All values below are estimates from a machine-learned model of what the named method would give, not calculations or measurements. Some random noise has been added.

Question: For a vacancy with two Ga and one Te on neighbouring lattice sites in diamond-cubic Ge, what is the total neutral-cluster binding energy in estimated HSE06 hybrid DFT? Answer: 3.6 eV.
Question: For the Au(001)/IrO2(100) interface with Mn at 2/3 monolayer coverage (remark: not checked against measurements), what is the work of adhesion (energy per area to part the interface into relaxed surfaces, leaving the impurity where the energy is lower) in estimated r2SCAN meta-GGA? Answer: about 1.28 J m⁻².
Modelling Sn(100) bonded to rock salt-type TaN(001) with 6.2e14 H atoms per square centimetre in between (remark: this method has passed no lab check, and failed one on pairs that react) with estimated r²SCAN+rVV10, one finds that the relaxed adhesion energy (work per area to split the interface, minimized over which surface keeps the impurity) is about 1.0 J m⁻².
Within estimated r2SCAN meta-GGA, the interfacial dopant segregation energy for Gd3Si5 on Si(110) with N occupying one Si site at the interface (remark: an idealized interface) comes to -3.1 eV.
Turning to Ni2Si(210) coated with CuAu(101), with 4.0 atoms of H per square nanometre at the boundary (remark: not checked against measurements), the estimated r2SCAN meta-GGA relaxed separation work amounts to about 1.96 J m⁻².
Checked the estimated r²SCAN+rVV10 relaxed adhesion energy (work per area to split the interface, minimized over which surface keeps the impurity) for ZnO(10-10) covered first with H at a coverage of 1/4 ML and then with Ir(111) (remark: this method failed a lab check: a work of adhesion's change between two substrates) and got 1.8 J m⁻².
